Machine-learning estimates, not calculations

When the Fᵢ–N_O center in ZnO (zinc(II) oxide) is calculated with ML-estimated HSE06 (remark: shallow levels aren't counted), the (2+/+) CTL above the VBM is 0.79 eV.